Surrogate-model predictions

When indium on the hafnium site paired with an O_i interstitial in ferroelectric orthorhombic HfO2 is calculated with surrogate HSE06, the binding energy of the -1 complex is 0.18 eV.